# Learned estimates of DFT results

Formula	Method	Remark	Density [g/cm³]
amorphous Ga12.8In12.8Si12O62.4	ML-r²SCAN+rVV10	a learned potential made the glass	4.78